Rough figures, taken from calculations and perturbed at random.

For the Sb-for-Si substitution at plane 5, site 3 (4-fold coordinated by Si) in a-Ni0.50Si0.50-on-Si contact sample 4, the approximate r2SCAN (VASP, relaxed, k points: 6, spin orbit: False) segregation energy from the bulk is -0.49 eV.
With the approximate DFT-HSE06 functional, the transition level above valence band (0/-1) for the Sn_Si–Al_Si center in low quartz (silica) works out to about 1.84 eV.
Based on approximate r2SCAN+rVV10, the work of separation for N-terminated Ti3AlN(001) covered by Cr(110) is estimated at 3.1 J/m².
We report the approximate DFT-HSE06 binding energy (positive if they attract) (between neutral defects) for the P_Si–As_Si center in 4H-silicon carbide as about -0.15 eV.
The predicted electron barrier from the first layer into the second for a PbTi0.5Zr0.5O3/KTaO3 heterostructure on a (001) KTaO3 substrate (remark: this method failed a lab check: barrier for electrons), using approximate dielectric-dependent hybrid + spin-orbit coupling, is about -0.36 eV.
Entry for C on O's site next to In on Hf's site in monoclinic HfO2 (P21/c): approximate DFT-HSE06 binding energy (positive if they attract) (C_O(-2) + In_Hf(-1) → C_O–In_Hf(-3)) = -0.17 eV.
Note that the approximate DFT-HSE06 metastable transition level below conduction band (0/-1) for the H_i–Sn_Ge center in zinc-blende SiGe (ordered alloy phase) is 1.25 eV.
Property: binding energy (positive if they attract) (As_C(+1) + v_C(-2) → As_C–v_C(-1)); system: the v_C–As_C center in cubic diamond (carbon); approximate DFT-r2SCAN value: about 10.17 eV.
At the approximate dielectric-dependent hybrid + spin-orbit coupling level, the electron barrier from the first layer into the second for a Ca0.5Sr0.5TiO3/NaSbO3 heterostructure on a (001) NaSbO3 substrate (remark: this method failed a lab check: barrier for electrons) is -1.2 eV.
In approximate DFT-r2SCAN, the transition level above valence band (+1/0) associated with N on O's site next to a vacancy of Sc in cubic Sc2O3 (Ia-3) is 1.25 eV.
